Values estimated by a neural network for possibly hypothetical materials.

With ML-r2SCAN, we obtain for ScPd6Au [P4/mmm] a formation energy of -0.48 eV atom⁻¹.

With ML-r2SCAN, we obtain for monoclinic mercury pyroantimonate [C2/c] a formation energy of -1.12 eV atom⁻¹.

Calculations on monoclinic Al2Si2O7 [C2/m] with ML-HSE06 yield a formation energy of -2.99 eV atom⁻¹.

Calculations on triclinic Hf3Ag3GeAs5O22 [P-1] with ML-r2SCAN yield a formation energy of -1.88 eV atom⁻¹.

Calculations on orthorhombic MoNBr2 [Ama2] with ML-r²SCAN+U+rVV10 yield a formation energy of -0.52 eV atom⁻¹.

Calculations on tetragonal NiRh5In4 [P4/mmm] with ML-r2SCAN yield a formation energy of -0.38 eV atom⁻¹.

Calculations on triclinic Hf4Ti3Co8GeBi8 [P-1] with ML-r2SCAN yield a formation energy of -0.23 eV atom⁻¹.

Calculations on tetragonal VRb9Au2 [P4/mmm] with ML-r2SCAN yield a formation energy of 0.01 eV atom⁻¹.